Estimates for ideal, clean interfaces

## Im-3m Nb(110) on P4/nmm BaHfN2(001)
surrogate r2SCAN+rVV10 results
remark: this method failed a lab check: work of separation
work of separation (WoS): 1.3 J/m²

## Tm2O2S(0001)/BaMg2Bi2(0001) interface
surrogate r2SCAN+rVV10 results
work of separation (WoS): 0.9 J/m²

## Ca(111)/ε-TaN-structured TaN(10−11)
surrogate r2SCAN+rVV10 results
remark: this method has passed no lab check, and failed one on pairs that react
interfacial cleavage energy: 2.3 J/m²

## BaNiO3(11-20)/SrCN2(11-20) interface
surrogate r2SCAN+rVV10 results
work of separation (WoS): 0.9 J/m²

## NbGa3(001)/HfSe3(101) interface
surrogate r2SCAN+rVV10 results
remark: this method failed a lab check: work of separation
work of separation (WoS): 1.8 J/m²

## ScRh3(111)/IrF3(0001) interface
surrogate r2SCAN+rVV10 results
remark: this method failed a lab check: work of separation
work of separation (WoS): 3.3 J/m²

## Sr2NBr(0001)/SrCaGe(001) interface
surrogate r2SCAN+rVV10 results
work of separation (WoS): 0.4 J/m²

## Cu3Au(111)/La10Si8O3(10-10) interface
surrogate r2SCAN+rVV10 results
work of separation (WoS): 2.4 J/m²

## TbZn(110)/Ca4As2O(001) interface
surrogate r2SCAN+rVV10 results
remark: this method failed a lab check: work of separation
work of separation (WoS): 1.2 J/m²

## Im-3m Mo(110) on Pmmn TaNi3(010)
surrogate r2SCAN+rVV10 results
work of separation (WoS): 5.1 J/m²

## Ir(111)/C-terminated Ti3AlC(111)
surrogate r2SCAN+rVV10 results
remark: this method has passed no lab check, and failed one on pairs that react
interfacial cleavage energy: 5.1 J/m²

## CuCl(100)/cubic BN(100) interface
surrogate r2SCAN+rVV10 results
work of separation (WoS): 1.2 J/m²

## GdAlO3(001)/Xe(100) interface
surrogate r2SCAN+rVV10 results
work of separation (WoS): 0.2 J/m²

## hexagonal Co(10-10)/Bi2O2Se(112) interface
surrogate r2SCAN+rVV10 results
remark: this method failed a lab check: work of separation
work of separation (WoS): 1.6 J/m²

## ScRh3(111)/AgLaOS(001) interface
surrogate r2SCAN+rVV10 results
remark: this method failed a lab check: work of separation
work of separation (WoS): 2.1 J/m²

## NbIr3(110)/TiO2(112) (I41/amd) interface
surrogate r2SCAN+rVV10 results
remark: this method failed a lab check: work of separation
work of separation (WoS): 1.5 J/m²